amorphous (Ta<sub>2</sub>O<sub>5</sub>)<sub>0.351</sub>(TeO<sub>2</sub>)<sub>0.649</sub> by ML-r2SCAN (remark: a learned potential made the glass) → static relative permittivity 21.1
Al<sub>5</sub>C<sub>3</sub>N(0001) (P6<sub>3</sub>/mmc)/BaB<sub>2</sub>Se<sub>6</sub>(001) (Cmce) heterointerface by ML-r2SCAN+rVV10 with HSE06 band edges → ΔE<sub>v</sub> (Al<sub>5</sub>C<sub>3</sub>N relative to BaB<sub>2</sub>Se<sub>6</sub>) 1.23 eV